crystal & symmetry & theory & hole effective mass m$_h$* [m_0] \\
\hline
ScK$_3$Si$_2$O$_7$ & P6$_3$/mmc & ML-DFT (r2SCAN) & 2.01 \\
Pt$_2$NiCrFr$_2$F$_{12}$ & Fmm2 & ML-r2SCAN+U & 11.7 \\